Estimates for ideal, clean interfaces

I4/mmm TiGa₃(112)/F-43m GaP(110) stack by ML-estimated r2SCAN+rVV10 (remark: this method failed a lab check: work of separation) => work of separation 1.47 J/m²
Cmcm HfSi2(021) on Pnma CaSnO3(001) by ML-estimated r2SCAN+rVV10 (remark: this method failed a lab check: work of separation) => work of separation 1.98 J/m²
F-43m GaAs(110)/Cmc2₁ Bi₂GeO₅(100) stack by ML-estimated r2SCAN+rVV10 => work of separation 1.13 J/m²
P4₂/mnm Ti₂N(210)/P6₃/mmc PtSb(10-10) stack by ML-estimated r2SCAN+rVV10 => work of separation 3.19 J/m²
I4/mmm ZrAl3(001) on I4/mmm Pt2Si(112) by ML-estimated r2SCAN+rVV10 => work of separation 3.42 J/m²
Fm-3m ZrB₁₂(111)/F-43m ZnTe(111)B stack by ML-estimated r2SCAN+rVV10 (remark: this method failed a lab check: work of separation) => work of separation 0.89 J/m²
Im-3m Nb(110) on P-3m1 SrMg2Sb2(10-11) by ML-estimated r2SCAN+rVV10 (remark: this method failed a lab check: work of separation) => work of separation 1.47 J/m²
I4/mmm OsAl2(101) on Pa-3 RuTe2(111) by ML-estimated r2SCAN+rVV10 => work of separation 2.45 J/m²
Fm-3m LuS(100)/Pa-3 PdAs₂(100) stack by ML-estimated r2SCAN+rVV10 => work of separation 2.08 J/m²
Cmcm HfSi2(001) on R-3c Fe2O3(01-12) by ML-estimated r2SCAN+rVV10 (remark: this method failed a lab check: work of separation) => work of separation 2.1 J/m²
Fm-3m NbC(100)/P-43m Cu₃NbSe₄(110) stack by ML-estimated r2SCAN+rVV10 (remark: this method failed a lab check: work of separation) => work of separation 0.96 J/m²
I4/mcm V5Si3(110) on I41/a ZrGeO4(001) by ML-estimated r2SCAN+rVV10 (remark: this method failed a lab check: work of separation) => work of separation 2.31 J/m²
P2₁/m TaS₃(10-1)/Pmn2₁ Ag₃AsS₄(010) stack by ML-estimated r2SCAN+rVV10 (remark: this method failed a lab check: work of separation) => work of separation 0.28 J/m²
I4/mmm MoSi2(110) on P-3m1 NiTe2(0001) by ML-estimated r2SCAN+rVV10 => work of separation 1.32 J/m²
Cmcm YGe3(010) on I41/a SrMoO4(001) by ML-estimated r2SCAN+rVV10 (remark: this method failed a lab check: work of separation) => work of separation 1.46 J/m²
Fm-3m Pb(110) on Im-3m Cr(110) by ML-estimated r2SCAN+rVV10 => work of separation 2.02 J/m²